- potassium rubidium uranium oxide (KRbU₂O₇) in I4̄m2, #119, (116) surface, from the bulk band edges: ML-DFT (r2SCAN) E_vac − E_VBM 5.6 eV